Properties predicted by machine learning for known or invented materials

Calculations on La2Rh3As2 (C2/m) with ML-DFT (r2SCAN) yield a permittivity at 633 nm (ε1) of 2.7.
With ML-DFT (r2SCAN), we obtain for Ca3LaInGa3 (R-3m, #166) a permittivity at 633 nm (ε1) of -5.3.
Calculations on TiNi7Hg3 (P-3, #147) with ML-DFT (r2SCAN) yield a permittivity at 633 nm (ε1) of -7.8.
With ML-r2SCAN+rVV10, we obtain for LaSiBi (Cmcm, #63) a permittivity at 633 nm (ε1) of 2.0.